# Properties predicted by machine learning (not first-principles results)

Within ML-r2SCAN meta-GGA, Nb5TaN6 (P-3m1, no. 164) (remark: without LO-TO splitting) is found to have a highest optical phonon frequency at Γ of 596 cm-1. Antisite platinum on the strontium sublattice in Sr4PtTi2O10 (Cmce, no. 64) was studied in ML-r²SCAN with HSE06 band edges (remark: further charges may be stable), where its (+1/0) CTL above the VBM equals 1.1 eV. Within ML-r²SCAN+rVV10 with HSE06 band edges, indium at the tin position in Al4SnSe7 (Pc, no. 7) (remark: further charges may be stable) is found to have a (0/−1) CTL above the VBM of 1.2 eV. the bismuth scandate/strontium hafnate heterojunction grown on SrTiO3(001) was studied in an ML model of a dielectric-dependent hybrid with spin–orbit coupling (remark: this method failed a lab check), where its band offset CBM(second layer) − CBM(first layer) equals 1.5 eV. non-crystalline arsenic-antimony-selenium (42 at.% As, 8 at.% Sb and 50 at.% Se) was studied in an ML model of a learned potential, where its specific mass equals 4.4 g/cm³. Within ML-r2SCAN meta-GGA, TmHf4TeAsC3 (F-43m, no. 216) is found to have an enthalpy of formation of -1.0 eV atom⁻¹. Within ML-r2SCAN meta-GGA, Ca2Ta2MnV3Ge3 (P4mm, no. 99) is found to have a bulk modulus B of 82 GPa. Within ML-DD-RSH-CAM with spin-orbit coupling, Be2SnTeAs4 (I-4, no. 82) is found to have a predicted electronic band gap of 0.8 eV. The (001) surface of Ba6Pt2As (C2/m) was studied in ML-r2SCAN meta-GGA, where its electron work function equals 2.5 eV. Within ML-r2SCAN meta-GGA, RhCuTi6 (Cmmm, no. 65) is found to have an ω_p of 2.6 eV. Li3TaBe3N4 (P-1) was studied in ML-r2SCAN meta-GGA, where its total (electronic + ionic) dielectric constant equals 17. the β-Al0.75In0.5Ga0.75O3/β-(AlxGa1−x)2O3 (x = 0.75) heterojunction grown on β-AlGaO3(−201) was studied in an ML model of a dielectric-dependent hybrid with spin–orbit coupling (remark: this method failed a lab check), where its band offset VBM(first layer) − VBM(second layer) equals 0.8 eV. In(101) on BaO-ended BaTiO3(001) (cubic perovskite structure) was studied in ML-r²SCAN+rVV10 (remark: this method failed a lab check), where its work of separation (WoS) equals 0.6 J/m^2. Within ML-r2SCAN meta-GGA, amorphous hafnium silicate covered by largely disordered RhTi (remark: a learned potential made the glass; this method failed a lab check) is found to have a metal gate effective work function of 4.1 eV. Within ML-r²SCAN+rVV10 with HSE06 band edges, the PtTe/1L-TiS3 contact (remark: this method failed a lab check) is found to have a Schottky barrier to the conduction band of 0.4 eV. Ca3Ga2N4 (Pnna) (at 300 K) was studied in ML-r2SCAN meta-GGA, where its k_L (no isotope scattering) equals 3 W m⁻¹ K⁻¹.